Machine-learning estimates, not calculations

TiAl(101) on an O-terminated PtCoO2(0001) substrate by ML-estimated r2SCAN+rVV10 (remark: this method has passed no lab check, and failed one on pairs that react) -> work of separation 4.7 J m⁻²
orthorhombic LaYO3(001)/rhombohedral double perovskite Ba2BiSbO6(10-14) interface by ML-estimated r2SCAN+rVV10 -> work of separation 2.2 J m⁻²
cubic ZnS(110)/monoclinic InTaO4(110) interface by ML-estimated r2SCAN+rVV10 -> work of separation 1.2 J m⁻²
rutile-type IrO2(100)/orthorhombic LaGaO3(001) interface by ML-estimated r2SCAN+rVV10 (remark: this method failed a lab check: work of separation) -> work of separation 3.1 J m⁻²
cubic V3Ge(111)/tetragonal Nb4O5(201) interface by ML-estimated r2SCAN+rVV10 -> work of separation 3.1 J m⁻²
face-centered cubic Al(110)/tetragonal ZnSnAs2(100) interface by ML-estimated r2SCAN+rVV10 (remark: this method failed a lab check: work of separation) -> work of separation 1.3 J m⁻²
tetragonal BiOI(001)/half-Heusler TmNiSb(100) interface by ML-estimated r2SCAN+rVV10 -> work of separation 0.8 J m⁻²
hexagonal La(0001)/monoclinic La2SiO5(010) interface by ML-estimated r2SCAN+rVV10 (remark: this method failed a lab check: work of separation) -> work of separation 1.1 J m⁻²
tetragonal MnIr(112)/tetragonal Zr2Ni(101) interface by ML-estimated r2SCAN+rVV10 -> work of separation 4.4 J m⁻²
orthorhombic Sr3P4(110)/cubic Ge(100) interface by ML-estimated r2SCAN+rVV10 -> work of separation 1.3 J m⁻²
rhombohedral Ni3C(11-23)/A15 W(100) interface by ML-estimated r2SCAN+rVV10 -> work of separation 5.5 J m⁻²
hexagonal Mg(0001)/orthorhombic Zr2Se(010) interface by ML-estimated r2SCAN+rVV10 -> work of separation 1.6 J m⁻²
t-HfO2(100)/half-Heusler YNiSb(110) interface by ML-estimated r2SCAN+rVV10 -> work of separation 2 J m⁻²
hexagonal NbSe2(0001)/L12 ScRh3(111) interface by ML-estimated r2SCAN+rVV10 -> work of separation 2.1 J m⁻²
tetragonal HfH2(101)/trigonal BaMg2As2(10-11) interface by ML-estimated r2SCAN+rVV10 (remark: this method failed a lab check: work of separation) -> work of separation 0.8 J m⁻²
P4/nmm Ta2Se(001) on Pnma Co2Si(100) by ML-estimated r2SCAN+rVV10 -> work of separation 1.8 J m⁻²